Properties predicted by machine learning (not calculations)

[ML-HSE06] CaSnSiO5 (C2/c): high-frequency dielectric constant = 3.08